Properties predicted by machine learning for known or invented materials (not calculations)

yttrium indium oxide/LaY0.5Al0.5O3 heterostructure grown on BaHf0.75Ge0.25O3(001) by an ML model of a dielectric-dependent hybrid+SOC (remark: this method failed a lab check) -> valence-band edge of YInO3 above that of LaAl0.5Y0.5O3 0.1 eV
BaSn0.75Hf0.25O3/Bi0.5La0.5YO3 heterostructure grown on AgNbO3(001) by an ML model of a dielectric-dependent hybrid+SOC (remark: this method failed a lab check) -> valence-band edge of BaHf0.25Sn0.75O3 above that of La0.5Bi0.5YO3 -1.9 eV
PbSnO3/PbZrO3 on KTaO3(001) by an ML model of a dielectric-dependent hybrid+SOC (remark: this method failed a lab check) -> valence-band edge of PbSnO3 above that of PbZrO3 -0.3 eV
strontium stannate/Bi0.5La0.5GaO3 heterostructure grown on NdScO3(001) by an ML model of a dielectric-dependent hybrid+SOC (remark: this method failed a lab check) -> valence-band edge of SrSnO3 above that of La0.5Bi0.5GaO3 -1.3 eV
β-Ga2O3/β-In0.5Al1.5O3 heterostructure grown on β-AlGaO3(−201) by an ML model of a dielectric-dependent hybrid+SOC (remark: this method failed a lab check) -> valence-band edge of β-Ga2O3 above that of β-Al1.5In0.5O3 0.0 eV
Sr0.5Ba0.5TiO3/NaSb0.75Ta0.25O3 heterostructure grown on KTaO3(001) by an ML model of a dielectric-dependent hybrid+SOC (remark: this method failed a lab check) -> valence-band edge of Ba0.5Sr0.5TiO3 above that of NaTa0.25Sb0.75O3 0.8 eV
β-Al0.5In0.25Ga1.25O3/β-Al1.25Ga0.75O3 on β-Ga2O3(001) by an ML model of a dielectric-dependent hybrid+SOC (remark: this method failed a lab check) -> valence-band edge of β-Al0.5In0.25Ga1.25O3 above that of β-Al1.25Ga0.75O3 0.3 eV
BiSc0.25Al0.75O3/lanthanum aluminate heterostructure grown on KTa0.5Sb0.5O3(001) by an ML model of a dielectric-dependent hybrid+SOC (remark: this method failed a lab check) -> valence-band edge of BiAl0.75Sc0.25O3 above that of LaAlO3 0.6 eV
β-Al0.75In0.5Ga0.75O3/β-Ga2O3 on β-Ga2O3(001) by an ML model of a dielectric-dependent hybrid+SOC (remark: this method failed a lab check) -> valence-band edge of β-Al0.75In0.5Ga0.75O3 above that of β-Ga2O3 0.1 eV
SrHfO3/Sr0.5Pb0.5HfO3 on Sr0.5Pb0.5HfO3(001) by an ML model of a dielectric-dependent hybrid+SOC (remark: this method failed a lab check) -> valence-band edge of SrHfO3 above that of Sr0.5Pb0.5HfO3 -1.2 eV
BaTiO3/SrZr0.25Ti0.75O3 on SrSn0.75Ti0.25O3(001) by an ML model of a dielectric-dependent hybrid+SOC (remark: this method failed a lab check) -> valence-band edge of BaTiO3 above that of SrZr0.25Ti0.75O3 0.3 eV
Ca0.5Pb0.5ZrO3/LaScO3 on BiScO3(001) by an ML model of a dielectric-dependent hybrid+SOC (remark: this method failed a lab check) -> valence-band edge of Ca0.5Pb0.5ZrO3 above that of LaScO3 1.1 eV